Predictions of a model fitted to DFT for real and hypothetical materials.

* FrPbF3 in R3c, #161: ML-GW (G0W0 from r2SCAN) estimated E_gap 6.0 eV